Compound & Symmetry & Theory & Perceptual lightness L* \\
\hline
Y4SiSe3 & Cmmm, #65 & ML-r2SCAN & 58.9 \\
Sc8Mn3Ni2Pt3 & C2, #5 & ML-r2SCAN & 74.9 \\
La4Sc2Ag6Ru & P-62m & ML-r2SCAN & 78.4 \\
Sc2Zn2Fe3Cu11Ni12 & P4/mmm, #123 & ML-r2SCAN & 82.4 \\
SrIrO & P42/mmc, #131 & ML-r2SCAN & 73.7 \\
Sb6RhPd2 & P-3m1 & ML-r2SCAN & 84.5 \\
NiAu2La2 & P21/m & ML-r2SCAN & 77.8 \\
Y4NiAu3 & Pmm2, #25 & ML-r2SCAN & 79.5 \\
Sr3Rh7Zn2 & R-3m, #166 & ML-r2SCAN & 84.2 \\
WCuSi2 & P4/mbm & ML-r2SCAN & 74.6 \\
Ti3NiPd2 & P4/mmm, #123 & ML-r2SCAN & 74.5 \\
ScSb2Pd4Pt4 & Immm, #71 & ML-r2SCAN & 79.4 \\